| Crystal | Space group | Theory | Threshold energy for direct absorption of 1 per micrometer [eV] |
|---|---|---|---|
| BaCO4 | No. 88 | ML-r2SCAN shifted to the HSE06 gap | 6.75 |